β-Al0.5In0.25Ga1.25O3/β-In0.5Al1.5O3 on a (−201) β-Al0.25Ga1.75O3 substrate
functional: an ML model of a dielectric-dependent hybrid + spin-orbit coupling
remark: this method failed a lab check
hole barrier from the first layer into the second: 0.20 eV

β-Ga1.75In0.25O3/β-Ga0.5Al1.5O3 on a (010) β-In0.25Ga1.75O3 substrate
functional: an ML model of a dielectric-dependent hybrid + spin-orbit coupling
remark: this method failed a lab check
hole barrier from the first layer into the second: 0.09 eV

BiScO3/PbHfO3 on a (001) SrHfO3 substrate
functional: an ML model of a dielectric-dependent hybrid + spin-orbit coupling
remark: this method failed a lab check
hole barrier from the first layer into the second: -0.14 eV

NaTa0.5Sb0.5O3/CaSn0.5Ge0.5O3 on KTa0.5Sb0.5O3(001)
functional: an ML model of a dielectric-dependent hybrid + spin-orbit coupling
remark: this method failed a lab check
hole barrier from the first layer into the second: 0.02 eV

β-AlGaO3/β-Al1.5Ga0.5O3 on β-Al1.25In0.5Ga0.25O3(001)
functional: an ML model of a dielectric-dependent hybrid + spin-orbit coupling
remark: this method failed a lab check
hole barrier from the first layer into the second: 0.18 eV

SrZrO3/SrTi0.25Zr0.75O3 on a (001) PbZr0.75Ti0.25O3 substrate
functional: an ML model of a dielectric-dependent hybrid + spin-orbit coupling
remark: this method failed a lab check
hole barrier from the first layer into the second: -0.22 eV

SrZrO3/KTaO3 on a (001) SrTiO3 substrate
functional: an ML model of a dielectric-dependent hybrid + spin-orbit coupling
remark: this method failed a lab check
hole barrier from the first layer into the second: -0.10 eV

SrTiO3/K0.5Ag0.5Nb0.25Sb0.75O3 on a (001) CaSnO3 substrate
functional: an ML model of a dielectric-dependent hybrid + spin-orbit coupling
remark: this method failed a lab check
hole barrier from the first layer into the second: 0.12 eV